compound & space group & theory & cohesive energy [eV atom⁻¹] \\
\hline
Fe$_{12}$Zn$_{5}$TiHf$_{16}$ & Pnnm & ML-r2SCAN & 5.17 \\
AgBa$_{3}$ & Cmcm & ML-r2SCAN & 2.36 \\